A fitted model's guesses for materials that may not exist (not calculations).

formula, space group, theory, universal elastic anisotropy (AU)
Zr3Ti3Al4Ga2Pt2, C2/m, ML-r2SCAN, 0.38
hexagonal HfNiIrZn, P-6m2, ML-r2SCAN, 0.40
tetragonal Sc3Cu2Zn, P4/mmm, ML-r2SCAN, 0.44
rhombohedral CaAlIn7Ge4, R-3, ML-r2SCAN, 1.59